Q: What does ML-RPBE give for PdCaSi(110) surface [No. 198]?
A: The energy of adsorption of N2 (GGA-RPBE) is -0.52 eV.

Task: estimate the ML-r²SCAN+rVV10 result for melt-quenched amorphous cobalt-hydrogen (74 at.% Co and 26 at.% H, ρ = 2.056 g/cm³) (remark: a learned potential made the glass).
Answer: formation energy per atom (E_form) 0.22 eV atom⁻¹

Q: What does ML-HSE06 with spin–orbit coupling give for In0.5Al0.0625Ga0.4375As/InAlAs (50% In), (110) orientation, at the in-plane lattice constant of GaSb (remark: this method failed a lab check)?
A: The VBO (first layer relative to the second layer) is 0.22 eV.

Q: What does ML-r2SCAN meta-GGA give for the (001) surface of BaSr2Ge3O9 [P-1] (from the bulk band edges)?
A: The ionization energy is 5.73 eV.

Q: What does ML-r²SCAN+rVV10 give for monolayer MoSi2N4 on IrO2(110)?
A: The unrelaxed separation energy per unit area is 0.51 J/m².

Task: estimate the ML-r²SCAN+rVV10 result for LaGa2(10-12) (P6/mmm) grown on InGaSb2(100) (P-4m2) [zincblende (110)] (remark: this method failed a lab check).
Answer: W_sep 1.55 J/m²

Q: What does ML-r²SCAN+U give for PdCo3Se2 [No. 148]?
A: The predicted electronic band gap is 0.00 eV.

Task: estimate the ML-r2SCAN meta-GGA result for Ga4Fe3Rh3 [No. 29].
Answer: predicted electronic band gap 0.00 eV